Machine-learning estimates for real and hypothetical materials (not first-principles results)

We ran ML-r²SCAN+rVV10 on La3NiSr in No. 62 and found that its highest plasma frequency ω_p in any direction is 1.87 eV. When La11InFe2Bi2 in No. 71 is calculated with ML-r2SCAN, the highest plasma frequency ω_p in any direction is 1.87 eV. When Sr2RhIrGe4 in No. 38 is calculated with ML-r2SCAN, the highest plasma frequency ω_p in any direction is 5.28 eV. When In7SiS5 in No. 63 is calculated with ML-r2SCAN, the highest plasma frequency ω_p in any direction is 3.09 eV. When Sr3LaAl8 in No. 160 is calculated with ML-r2SCAN, the highest plasma frequency ω_p in any direction is 4.25 eV. We ran ML-r2SCAN on Sc6Hf3Ga in P21/m and found that its highest plasma frequency ω_p in any direction is 1.82 eV. When HfRh3Al2 in P-3m1 is calculated with ML-r2SCAN, the highest plasma frequency ω_p in any direction is 3.84 eV. We ran ML-r2SCAN on W3Be4B4 in I4/mmm and found that its highest plasma frequency ω_p in any direction is 5.06 eV. We ran ML-r2SCAN on Sc2MnRh6 in No. 83 and found that its highest plasma frequency ω_p in any direction is 3.66 eV. We ran ML-r2SCAN on HfIr6InB in No. 123 and found that its highest plasma frequency ω_p in any direction is 4.75 eV. When YPd2Sn in No. 194 is calculated with ML-r2SCAN, the highest plasma frequency ω_p in any direction is 5.58 eV. We ran ML-r2SCAN on K2Th6TlTe9 in P-3m1 and found that its highest plasma frequency ω_p in any direction is 3.01 eV. When V3Ru4Ge4 in No. 71 is calculated with ML-r2SCAN, the highest plasma frequency ω_p in any direction is 2.82 eV. When Sc5CoNi2 in No. 55 is calculated with ML-r2SCAN, the highest plasma frequency ω_p in any direction is 2.48 eV. When Sc3Al2Zn3Co4Pd9 in No. 12 is calculated with ML-r2SCAN, the highest plasma frequency ω_p in any direction is 3.82 eV. We ran ML-r2SCAN on AgSnTe2Pd6 in No. 82 and found that its highest plasma frequency ω_p in any direction is 4.18 eV. We ran ML-r2SCAN on ScCoNi4Sb2Pd2 in Pmmn and found that its highest plasma frequency ω_p in any direction is 3.46 eV. When Rh2Ta in No. 62 is calculated with ML-r2SCAN, the highest plasma frequency ω_p in any direction is 3.27 eV. When Al8Si3N4 in R-3m is calculated with ML-r2SCAN, the highest plasma frequency ω_p in any direction is 4.26 eV. When Th10Ni3P3 in No. 187 is calculated with ML-r2SCAN, the highest plasma frequency ω_p in any direction is 2.77 eV. We ran ML-r2SCAN on LaCuAsP in No. 139 and found that its highest plasma frequency ω_p in any direction is 5.92 eV. When CaRh5Sb2 in No. 71 is calculated with ML-r2SCAN, the highest plasma frequency ω_p in any direction is 3.96 eV. We ran ML-r2SCAN on Co2Rh2IrNi2 in I-4m2 and found that its highest plasma frequency ω_p in any direction is 4.85 eV. When Tl2PbBi in No. 123 is calculated with ML-r2SCAN, the highest plasma frequency ω_p in any direction is 7.53 eV.